Surrogate-model predictions

crystal, functional, remark, result
cubic NiAl(110) grown on tetragonal CuGaSe2(110), surrogate r2SCAN+rVV10, this method failed a lab check: work of separation, separation work 1.13 J m-2
hexagonal CdS(10-10) grown on tetragonal PrOCl(001), surrogate r2SCAN+rVV10, -, separation work 0.36 J m-2
hexagonal Ru(0001) grown on hexagonal Co(0001), surrogate r2SCAN+rVV10, -, separation work 4.68 J m-2
R3m NiS(11-20) on Fd-3m SrPd2(100), surrogate r2SCAN+rVV10, -, separation work 2.37 J m-2
I4/mcm Pt3Ge(101) on P-6m2 WN(10-10), surrogate r2SCAN+rVV10, -, separation work 1.48 J m-2
monoclinic LuTaO4(010) grown on tetragonal Bi2O2Se(101), surrogate r2SCAN+rVV10, -, separation work 0.37 J m-2
orthorhombic BaCO3(001) grown on orthorhombic SrCaSn(100), surrogate r2SCAN+rVV10, -, separation work 1.02 J m-2
orthorhombic NiSi(011) grown on body-centered tetragonal In(001), surrogate r2SCAN+rVV10, -, separation work 1.7 J m-2
tetragonal CoPt(001) grown on cubic MgAu(111), surrogate r2SCAN+rVV10, -, separation work 2.91 J m-2
tetragonal CoPt(001) grown on orthorhombic Ru2Si(100), surrogate r2SCAN+rVV10, -, separation work 4.32 J m-2
rhombohedral Ga2O3(01-12) grown on α-B6O(01-12), surrogate r2SCAN+rVV10, -, separation work 3.05 J m-2
cubic TaIr3(100) grown on hexagonal AuSn(0001), surrogate r2SCAN+rVV10, -, separation work 3.61 J m-2
cubic CoGa(110) grown on cubic LaCd(110), surrogate r2SCAN+rVV10, -, separation work 2.57 J m-2
P63/mmc MoSe2(0001) on F-43m AlSb(111)A, surrogate r2SCAN+rVV10, -, separation work 0.26 J m-2
Pm-3m CoGa(110) on P3121 BeF2(10-10), surrogate r2SCAN+rVV10, this method failed a lab check: work of separation, separation work 0.41 J m-2
P63/mmc Ti2AlC(0001) on P6/mmm FeSn(10-10), surrogate r2SCAN+rVV10, -, separation work 3.34 J m-2
Cmce Ga(100) on Fm-3m NbC(100), surrogate r2SCAN+rVV10, -, separation work 1.28 J m-2
tetragonal CuAu(110) grown on orthorhombic Pb3O4(110), surrogate r2SCAN+rVV10, this method failed a lab check: work of separation, separation work 0.98 J m-2
hexagonal Ta4AlC3(0001) grown on cubic SrO(100), surrogate r2SCAN+rVV10, this method failed a lab check: work of separation, separation work 1.04 J m-2
rhombohedral NaLuS2(10-14) grown on orthorhombic LiC(011), surrogate r2SCAN+rVV10, -, separation work 0.66 J m-2
hexagonal BeO(10-10) grown on thortveitite-type In2Si2O7(010), surrogate r2SCAN+rVV10, -, separation work 0.94 J m-2
orthorhombic LaScO3(100) grown on orthorhombic CoAsS(010), surrogate r2SCAN+rVV10, -, separation work 1.08 J m-2
P42/mnm CrO2(100) on P63mc CdSe(10-10), surrogate r2SCAN+rVV10, this method failed a lab check: work of separation, separation work 0.75 J m-2
hexagonal Tm(0001) grown on rhombohedral ScCl3(0001), surrogate r2SCAN+rVV10, this method failed a lab check: work of separation, separation work 0.88 J m-2
orthorhombic ZrGe2(010) grown on tetragonal Ba2ZrO4(001), surrogate r2SCAN+rVV10, this method failed a lab check: work of separation, separation work 0.89 J m-2
monoclinic LaNbO4(110) grown on trigonal Se(10-10), surrogate r2SCAN+rVV10, -, separation work 0.47 J m-2
Pb(111)/rock salt-type TiC(110), surrogate r2SCAN+rVV10, "this method has passed no lab check, and failed one on pairs that react", ideal work of separation (W_sep) 2.02 J m-2
Cmcm CsCuO(010) on P21/m V2O5(001), surrogate r2SCAN+rVV10, -, separation work 1 J m-2
orthorhombic Hf3AlN(001) grown on monoclinic MgGeO3(11-1), surrogate r2SCAN+rVV10, this method failed a lab check: work of separation, separation work 2.29 J m-2
P-3m1 TiTe2(0001) on F-43m InSb(110), surrogate r2SCAN+rVV10, this method failed a lab check: work of separation, separation work 0.24 J m-2
hexagonal TiB2(10-11) grown on fcc Cu(100), surrogate r2SCAN+rVV10, -, separation work 3.25 J m-2
bcc Nb(111) grown on TaN(10-10) [P-6m2], surrogate r2SCAN+rVV10, -, separation work 3.15 J m-2